These calculated values have been blurred a little, so none is exact.

The entry for the Al-on-Ge defect in atomic layer 4 (site 4, next to 2 Ge and 2 Si atoms) of the Si0.5Ge0.5/amorphous Ti0.62(Si,Ge)0.38 junction, sample 2 records the approximate HSE06 (Ansatz, unrelaxed, k points: 2) segregation energy from the bulk as about -0.2 eV.
For interfacial Cu_i in Si0.5Ge0.5/Si(110) (areal density 1.19 × 10¹⁴ cm⁻²) (remark: the alloy is an ordered stand-in), we find the approximate hybrid DFT (HSE06) segregation energy (from the interior of Si) to be 0.01 eV.
In this work, the segregation energy (from the interior of Si) for an interfacial Sn_Ge or Sn_Si defect in the Si0.5Ge0.5/Si(111) heterostructure (areal density 1.95 × 10¹⁴ cm⁻²) (remark: the alloy is an ordered stand-in) at the approximate DFT (r2SCAN) level is about 0.0 eV.
Question: For a defect pair of a Sn-on-Zn substitution and a H interstitial defect in zincite (zinc(II) oxide), what is the binding energy (positive if they attract) (between neutral defects) in approximate hybrid DFT (HSE06)? Answer: about 0.98 eV.
In the case of Be on Ga's site next to Mn on Ga's site in wurtzite GaN (P63mc), the binding energy (positive if they attract) (Fermi level at the valence band's top) from approximate hybrid DFT (HSE06) is 0.92 eV.
For the electron barrier from the first layer into the second for the Ga0.3125In0.6875P/Ga0.125In0.875As heterojunction, coherently strained to (001)-oriented InP, the approximate HSE06 with spin–orbit coupling value is -0.66 eV.
Approximate r2SCAN+rVV10 with HSE06 band edges predicts the conduction offset (film less substrate) for the NdBO3(100) [Pnma]/CaCO3(10-14) [R-3c] heterojunction (remark: 4f levels left out) to be -0.31 eV.
Within the approximate DFT (r2SCAN) approximation, the upper bound on the migration barrier (in all three dimensions) for Br hopping between interstitial positions in YF3 (yttrium trifluoride) (Pnma, orthorhombic, charge state -1) takes the value 1.24 eV.
When a defect pair of a La-on-Zr substitution and a Ta-on-Zr substitution in monoclinic zirconium oxide (P2_1/c) is treated with approximate hybrid DFT (HSE06), the binding energy (positive if they attract) (between neutral defects) is about 3.78 eV.
In approximate DFT (r2SCAN), the segregation energy (from the interior of Si) associated with an interfacial In_Ge or In_Si defect in the Si0.5Ge0.5/Si(111) heterostructure (areal density 1.95 × 10¹⁴ cm⁻²) (remark: the alloy is an ordered stand-in) is -0.20 eV.
Approximate hybrid DFT (HSE06) binding energy (positive if they attract) (between neutral defects) for a defect pair of a Sb-on-Sn substitution and an O monovacancy in rutile stannic oxide: about 0.83 eV.
In the approximate DFT (r2SCAN) description of a defect pair of a Sr-on-Hf substitution and a Zr-on-Hf substitution in ferroelectric orthorhombic hafnium dioxide (remark: the host may rearrange around Sr_Hf–Zr_Hf(+1)), the transition level above valence band (+1/0) is about 0.39 eV.
